Estimated by a model fitted to DFT

[ML-estimated DFT-HSE06] zinc telluride (F-43m, cubic), Na–Mn defect pair (Na_Zn–Mn_i): binding energy (neutral defects, energy cost of separating the pair) = 2.11 eV
[surrogate DFT-HSE06] polar orthorhombic hafnia (Pca21, orthorhombic), C–Ca defect pair (C_O–Ca_Hf): binding energy (neutral defects, energy cost of separating the pair) = 5.06 eV
[estimated DFT-r2SCAN] wurtzite gallium(III) nitride (P63mc, hexagonal), interstitial F diffusion, 1+ charge state: migration barrier = 1.72 eV
[ML-DFT-HSE06] alpha-beryllia, La dopant on a Be site paired with a vanadium interstitial defect (remark: shallow levels aren't counted): double donor level (2+/+) above Ev = 5.83 eV
[ML-DFT-HSE06] 4H-silicon carbide, Ga–O defect pair (Ga_C–O_C): binding energy ((Ga_C–O_C)^{0} formed from Ga_C^{-} + O_C^{+}, energy cost of separating the pair) = 1.14 eV
[estimated DFT-HSE06] theta-aluminum oxide (C2/m, monoclinic), Ag–vacancy defect pair (Ag_Al–V_Al) (remark: shallow levels aren't counted): transition level (4-/5-) below Ec = 3.27 eV
[estimated DFT-HSE06] monoclinic gallium(III) oxide, K–Ni defect pair (K_Ga–Ni_i) (remark: shallow levels aren't counted): donor level (+/0) above Ev = 0.86 eV
[estimated DFT-r2SCAN] fluorite-type calcium fluoride (Fm-3m, cubic), diffusion of the S_F-V_F complex, 2+ charge state: migration barrier = 1.71 eV